* Er2GeSi2 (Immm), (001) surface: ML-r2SCAN work function 2.9 eV
* (112)-oriented Be1 Cd1 Se2 surface (P-4m2, tetragonal): ML-r2SCAN surface energy 0.4 J/m2
* Ga1 Sb1 Si2 (Cc, monoclinic): ML-r²SCAN+rVV10 shear modulus 47 GPa
* GaAs/In0.6875Al0.3125As0.4375P0.5625 on GaAs(001): ML-HSE06 + spin-orbit coupling (remark: this method failed a lab check) hole barrier from the first layer into the second 0.2 eV
* non-crystalline Hf0.42Ba0.22Si0.2Al0.16O1.7: ML-r²SCAN+rVV10 (remark: a learned potential made the glass) formation energy -3.4 eV/atom
* amorphous Si31Ge10Te59: ML-r²SCAN with HSE06's shift (remark: a learned potential made the glass; this method failed a lab check) estimated Tauc gap 1.0 eV
* β-Al0.75In0.25GaO3/β-AlGaO3 interface on a (−201) β-Al1.5In0.5O3 substrate: an ML model of a dielectric-dependent hybrid + spin-orbit coupling (remark: this method failed a lab check) hole barrier from the first layer into the second 0.2 eV
* (001)-oriented Ag2 Au8 In3 surface (C2/m, monoclinic): ML-r2SCAN surface energy 0.7 J/m2